Estimates, from a fitted model

# ML-estimated elastic constant C13 [GPa]; ML-estimated bulk modulus [GPa]
GdKO2 34.1, 80
BaPIF6 13.5, 27.2
Zr0.1Hf0.9 68, 106
Sc3ErS2O4 90, 133
LiSn4Co 38.3, 72
ScO2 113, 197
Fe4Sb2O9 116, 160
Sn2Mg 28.0, 42.1
LaO19P7 24.4, 47.9
Fe0.97Mg0.03CO3 77, 119
CoCaS2O6 37.6, 49.4
K3Ir2I3Br6 9.4, 14.8
ReGe2 (#194) 99, 182
Cs3Li3MnS3O13 23.8, 35.5
MgSr2 12.1, 17.2